ML estimates for possibly hypothetical materials

ScSn3Bi5 [P-1, #2]; ML-r²SCAN+rVV10; formation energy -0.1 eV per atom
Li6Sr2ON2S [Pc, #7]; ML-hybrid DFT (HSE06); predicted band gap 2.9 eV
ZrIr3 on ZnSe(001); ML-DFT (r2SCAN); interface energy 0.7 J/m²
Cu2Hg2O5(2 0 1) surface [P4_2/m, #84]; ML-r²SCAN+rVV10; surface energy 1.0 J/m²
Ni3GeTe2(10-10) surface [P6_3/mmc, #194]; an ML model of the study of adsorption in HSE06+D4 (starting from r²SCAN+rVV10's structures); adsorption energy of CO by HSE06+D4 -1.4 eV
Al3Pt/amorphous HfO2; ML-DFT (r2SCAN) (remark: a learned potential made the glass; this method failed a lab check); effective work function 3.5 eV
BiCoVO5 [P-1, #2], neutral O vacancy defect (Va(O)), oxygen chemical potential at its upper limit; ML-DFT (r2SCAN); formation energy 4.0 eV
CuSn9Mo3Pb2Cl2O20 [C2221], (011) surface; ML-r²SCAN+rVV10; surface energy 0.6 J/m²
Zr3Ni3Zn2Al [Amm2, #38]; ML-DFT (r2SCAN); plasma frequency 3.3 eV
VNi [C2/m, #12]; ML-DFT (r2SCAN); bulk modulus 210 GPa
KRa3Be4Si4P9 [P3m1]; ML-DFT (r2SCAN); formation energy -0.6 eV per atom
NiPd4Au [Pmmm]; ML-DFT (r2SCAN); formation energy 0.0 eV per atom